Estimates for ideal, clean interfaces

| formula | functional | remark | result |
|---|---|---|---|
| tetragonal Ti₂N(110)/trigonal IrGe₄(0001) junction | estimated r2SCAN+rVV10 | - | interface separation energy 4.13 J/m² |
| I4/mmm In(110) on I4/m Nb4N5(100) | estimated r2SCAN+rVV10 | - | interface separation energy 1.35 J/m² |
| Hf(0001) on Ni2Si(210) (Co2Si structure) | estimated r2SCAN+rVV10 | this method has passed no lab check, and failed one on pairs that react | work of interfacial separation per unit area 4.38 J/m² |
| I4/mmm TiGa3(101) on Pm-3m PrHg(100) | estimated r2SCAN+rVV10 | - | interface separation energy 2.66 J/m² |
| interface between Pb(001) and HfGeO₄(001) (scheelite structure) | estimated r2SCAN+rVV10 | this method failed a lab check: a work of adhesion's change between two substrates | work of interfacial separation per unit area 0.44 J/m² |
| tetragonal Ti₄O₅(100)/orthorhombic Fe₃C(110) junction | estimated r2SCAN+rVV10 | - | interface separation energy 2.93 J/m² |
| Pm-3n V3Sn(100) on I-4 ZnIn2Se4(001) | estimated r2SCAN+rVV10 | this method failed a lab check: work of separation | interface separation energy 2.33 J/m² |
| tetragonal Sn(101)/tetragonal GeO₂(100) junction | estimated r2SCAN+rVV10 | this method failed a lab check: work of separation | interface separation energy 0.47 J/m² |
| hexagonal Hf₅Si₃(10-11)/α-Al(110) junction | estimated r2SCAN+rVV10 | - | interface separation energy 3.03 J/m² |
| hexagonal BaAg₅(0001)/cubic RuAl(100) junction | estimated r2SCAN+rVV10 | - | interface separation energy 2.95 J/m² |
| P63/mmc Mg(0001) on C2/m TiO(201) | estimated r2SCAN+rVV10 | - | interface separation energy 1.52 J/m² |
| rhombohedral AlF₃(10-11)/orthorhombic SrCO₃(100) junction | estimated r2SCAN+rVV10 | - | interface separation energy 1.33 J/m² |
| corundum-type Cr₂O₃(01-12)/monoclinic AlGa₃N₄(010) [wurtzite (11-20)] junction | estimated r2SCAN+rVV10 | - | interface separation energy 3.16 J/m² |
| hexagonal NbSe₂(0001)/hexagonal Na₃As(0001) junction | estimated r2SCAN+rVV10 | this method failed a lab check: work of separation | interface separation energy 0.75 J/m² |
| interface between Ca(001) and C(111) (diamond structure) | estimated r2SCAN+rVV10 | this method failed its lab check | work of interfacial separation per unit area 1.53 J/m² |
| cubic BaO(100)/tetragonal Pr₂O₂Te(101) junction | estimated r2SCAN+rVV10 | - | interface separation energy 0.9 J/m² |